Note: every value here is a machine-learned estimate of the named method's result; none was calculated or measured. Some random noise has been added.

The estimated DFT (r2SCAN) data give the interfacial segregation energy for the Se_Si substitutional defect at the LuSi (CrB type)/SiGe(001) interface (remark: an idealized interface) as about -1.3 eV.
For the association energy (energy cost of separating the pair) for neutral defects for interstitial Li next to interstitial O in zinc-blende ZnSe (F-43m), the estimated hybrid DFT (HSE06) value is 2.20 eV.
Note that the estimated DFT (r2SCAN) interface segregation energy (referenced to the dopant inside the semiconductor, negative if the best interface site attracts it) for the TiGe$_2$/SiGe(001) heterointerface hosting tellurium occupying one Si site (remark: an idealized interface) is about -1.2 eV.
The estimated hybrid DFT (HSE06) data give the complex binding energy for neutral pair from neutral constituents (> 0 is attractive) for a complex of Al substituting for Zn and O at an interstitial site in zinc-blende ZnSe (F-43m) as 2.8 eV.
The estimated DFT (r2SCAN) value of the relaxed work of separation (impurity left on the energetically preferred surface) for the Os(0001)/B-terminated NbB$_2$(0001) boundary decorated with hydrogen at an areal density of 12.0 nm^-2 (remark: not checked against measurements) is 1.0 J/m².
In the case of the fluorine interstitial added to the vacancy-centred BV cluster in diamond-cubic Ge (Fd-3m), the sequential binding energy (energy with which the preformed neutral cluster holds one further neutral interstitial) from estimated hybrid DFT (HSE06) is 3.0 eV.
As for the defect in Ge made by adding interstitial hafnium to a vacancy decorated with one P on adjacent substitutional sites (remark: all defects neutral), the incremental interstitial binding energy with estimated hybrid DFT (HSE06) comes out at 3.39 eV.
At the estimated DFT (r2SCAN) level, the film-substrate work of separation (including relaxation, with the impurity remaining on the surface where it is more stable) for the CuPd(110)/PdCoO$_2$(01$\bar{1}$2) interface with 1.4e15 atoms/cm² of silicon (remark: not checked against measurements) is 2.27 J/m².
[estimated DFT (r2SCAN)] The segregation energy (minimum dopant energy over interface sites minus its energy within the semiconductor) for tellurium at a site normally held by Si at the interface of Si(001) with an overlayer of a-Al$_2$O$_3$ (remark: an idealized interface; a learned potential made the glass) is about -2.7 eV.
Our estimated hybrid DFT (HSE06) estimate of the complex binding energy (neutral pair from neutral constituents, energy released on pairing) for the yttrium–aluminum complex (Y_Ga–Al_Ga) in wurtzite GaN is 0.9 eV.
Within the estimated hybrid DFT (HSE06) approximation, the neutral-pair binding energy (positive when the pair is more stable than its separate neutral parts) for monolayer WS$_2$ containing carbon on the W sublattice and a single iron adatom as nearest neighbours takes the value 5.7 eV.
Estimated DFT (r2SCAN) | the Ta(110)/corundum-structured Al$_2$O$_3$(11$\bar{2}$0) junction incorporating a sheet density of 1.3e15 oxygen atoms per cm² (remark: not checked against measurements) | film-substrate work of separation (including relaxation, with the impurity remaining on the surface where it is more stable) | 1.6 J/m²
The table lists the estimated hybrid DFT (HSE06) trap binding energy (last interstitial only, all species neutral, positive if trapped) for an interstitial silver atom added to a vacancy with one B on neighbouring lattice sites in diamond-cubic germanium as about 4.1 eV.
Question: For a defect pair of the gold interstitial and the nitrogen interstitial in zinc-blende Si0.5Ge0.5 (ordered alloy), what is the pairing energy (neutral defects, > 0 is attractive) in estimated hybrid DFT (HSE06)? Answer: about 1.71 eV.
